A fitted model's guesses for real and hypothetical materials (not calculations).

[ML-r2SCAN meta-GGA] Cs₃InO₃ in P2₁/c: hole mass = 14.6 m_e
[ML-r2SCAN+rVV10] HgIInS in P3m1: formation energy = -0.43 eV/atom
[ML-r2SCAN+rVV10] non-crystalline Hf₀.₈₂Ta₀.₁₈O₂.₀₉ (remark: a learned potential made the glass): density = 9.26 g/cm³
[ML-r2SCAN+rVV10 with HSE06 band edges] ML antimony telluride/osmium (101̄0) (remark: this method failed a lab check): electron barrier = -0.06 eV